| Compound | Space group | Case | Functional | Result |
|---|---|---|---|---|
| ThY5Se6 | C2/m, No. 12 | - | ML-DFT (r2SCAN) | σ_abs/V for a small spherical nanoparticle in water at λ = 400–700 nm 54.7 μm²/μm³ |
| Sc4Sm3Ge4 | Immm | - | ML-DFT (r2SCAN) | modulus of elasticity 123 GPa |
| BaCuCl5 | Immm | - | ML-DFT (r2SCAN) | elastic stiffness C11 54 GPa |
| Y2O2Se | P-3m1, No. 164 | calculated at 300 K | ML-DFT (r2SCAN) | lattice component of thermal diffusivity 7.3 mm²/s |